Estimates for ideal, clean interfaces

[ML-r2SCAN+rVV10] TmAu(110) (Pm-3m)/Zr2InN(0001) (P6_3/mmc) junction: interfacial work of separation = 2.95 J/m²
[ML-r2SCAN+rVV10] P4/mmm CuAu(001) on P21/c NdSe2(100) (remark: this method failed a lab check: work of separation): interfacial work of separation = 1.68 J/m²
[ML-r2SCAN+rVV10] La2BiO2(101) (I4/mmm)/YGe(010) (Cmcm) junction: interfacial work of separation = 1.63 J/m²
[ML-r2SCAN+rVV10] dirhodium phosphide (110) (Fm-3m)/thallium chloride (110) (Pm-3m) junction (remark: this method failed a lab check: work of separation): interfacial work of separation = 0.96 J/m²
[ML-r2SCAN+rVV10] HfW2(111) (Fd-3m)/barium iodide (001) (Pnma) junction (remark: this method failed a lab check: work of separation): interfacial work of separation = 1.15 J/m²
[ML-r2SCAN+rVV10] Pm-3m TbMg(111) on Im-3m Fe(110): interfacial work of separation = 2.97 J/m²
[ML-r2SCAN+rVV10] boron phosphide (100) (F-43m)/lead telluride (110) (Fm-3m) junction: interfacial work of separation = 0.9 J/m²
[ML-r2SCAN+rVV10] TaIr3(110) (Pm-3m)/copper tantalum sulfide (110) (P-43m) junction (remark: this method failed a lab check: work of separation): interfacial work of separation = 2.35 J/m²
[ML-r2SCAN+rVV10] titanium silicon carbide (0001) (P6_3/mmc)/platinum(111) (Fm-3m) junction: interfacial work of separation = 6.13 J/m²
[ML-r2SCAN+rVV10] vanadium nitride (100) (Fm-3m)/LaRh(111) (Cmcm) junction: interfacial work of separation = 1.92 J/m²
[ML-r2SCAN+rVV10] CaAg(001) (Cmcm)/potassium aurate (010) (Pmmm) junction (remark: this method failed a lab check: work of separation): interfacial work of separation = 0.79 J/m²
[ML-r2SCAN+rVV10] lanthanum bismuthide (100) (Fm-3m)/magnesium oxide (100) (Fm-3m) junction (remark: this method failed a lab check: work of separation): interfacial work of separation = 0.44 J/m²
[ML-r2SCAN+rVV10] yttrium dihydride (111) (Fm-3m)/barium fluoride (111) (Fm-3m) junction (remark: this method failed a lab check: work of separation): interfacial work of separation = 0.52 J/m²
[ML-r2SCAN+rVV10] hafnium(0001) deposited on rock salt-type barium oxide (001) (remark: this method failed a lab check: a work of adhesion's change between two substrates): interfacial work of separation = 1.46 J/m²
[ML-r2SCAN+rVV10] TaNi2(110) (I4/mmm)/ruthenium dioxide (100) (P4_2/mnm) junction: interfacial work of separation = 3.96 J/m²
[ML-r2SCAN+rVV10] Ti3Ge(110) (I-4)/indium tantalate (010) (P2/c) junction (remark: this method failed a lab check: work of separation): interfacial work of separation = 2.92 J/m²